Output of a DFT surrogate for possibly hypothetical materials (not calculations):

## tetragonal Ca1 Ge3 Pd1 Sn2 Tc6 [I4mm]
ML-r2SCAN meta-GGA results
vibrational contribution to the free energy at 100 K: 27.8 meV atom⁻¹

## KRbYAgBr3Cl3 [P21/c]
ML-r2SCAN+rVV10 results
vibrational contribution to the free energy at 100 K: 9.9 meV atom⁻¹